compound & space group & functional & formation energy [eV/atom] \\
\hline
CaMg4Ti5In3 & Pnma & ML-r2SCAN & -0.2 \\